Rough figures, taken from calculations and perturbed at random.

With exchange and correlation described by approximate r²SCAN, the highest transition state energy for dopant hopping for V_Nb-mediated W_Nb diffusion in bcc niobium is 1.15 eV.
The binding energy of the complex ((Al_Si-V_N)^{2-} formed from Al_Si^{-} + V_N^{-}, energy released on pairing) for the complex formed by Si-site Al and a N monovacancy in sinoite (disilicon dinitride oxide) (remark: Al_Si–v_N can rearrange into a lower defect; v_N can rearrange into a lower defect), according to approximate HSE, is -0.52 eV.
[approximate r²SCAN] The upper-bound estimate of the three-dimensional migration energy barrier for Zr diffusing interstitially in orthorhombic yttrium fluoride (q = +2, unpaired electrons: 2) (remark: If the spin changes on the way, to 0 unpaired electrons, the barrier in r2SCAN could be as low as 1.15 eV, or lower if opposite spins part; If the spin changes on the way, to 0 unpaired electrons, the barrier in HSE06 could be as low as 1.09 eV, or lower if opposite spins part) is about 1.75 eV.
Based on approximate r²SCAN, the upper-bound estimate of the three-dimensional migration energy barrier for Hf diffusing interstitially in monoclinic zirconium dioxide (q = +4) is estimated at 2.50 eV.
Question: For a vacancy of S next to interstitial H in zinc-blende ZnS (F-43m), what is the binding energy of the complex ((V_S-H_i)^{3+} formed from V_S^{2+} + H_i^{+}, energy released on pairing) in approximate HSE? Answer: -0.54 eV.
When the complex formed by Ga-site Si and a H interstitial defect in β-gallium(III) oxide is treated with approximate HSE, the binding energy of the complex (neutral defects, energy released on pairing) is 0.11 eV.
[approximate HSE] The charge-state transition level (2-/0) referenced to the VBM for Be on Al's site next to interstitial H in wurtzite AlN (P63mc) is about 3.62 eV.
The approximate dielectric-dependent hybrid + spin-orbit coupling data give the conduction band lineup (LaGa0.5Sc0.5O3 measured from KTaO3) for KTaO3/LaGa0.5Sc0.5O3 on SrHf0.5Ti0.5O3(001) (remark: this method failed a lab check: barrier for electrons) as about 2.78 eV.
The predicted binding energy of the complex ((O_As-Sn_Ga)^{0} formed from O_As^{-} + Sn_Ga^{+}, energy released on pairing) for O on As's site next to Sn on Ga's site in zinc-blende GaAs (F-43m) (remark: the host may rearrange around O_As(-1)), using approximate r²SCAN, is about 1.24 eV.
With approximate r2SCAN+rVV10 with HSE06 band edges, the E_F − E_v at the interface for P63/mmc Ru2B3(10-11) on Fm-3m SrSe(100) (remark: this method failed a lab check: a barrier's change between two metals on one substrate) is about 1.62 eV.
The approximate HSE functional places the charge-state transition level (0/+) referenced to the VBM for Ti on Hf's site next to Y on Hf's site in HfO2 (Pca21) (remark: the host may rearrange around Ti_Hf–Y_Hf(+1)) at 0.62 eV.
The E_F − E_v at the interface for a Mo3Ge/AlN(10-10) Schottky contact (remark: this method failed its lab check), according to approximate r2SCAN with HSE06 band edges, is 2.8 eV.
In approximate HSE, the charge-state transition level (+/3+) under the CBM associated with the complex formed by P at a substitutional site and a native Si interstitial in c-silicon (remark: the host may rearrange around P_Si–Si_i(+3); P_Si–Si_i(+1) has rearranged away from the named sites; at or just beyond a band edge in HSE06) is about 1.34 eV.
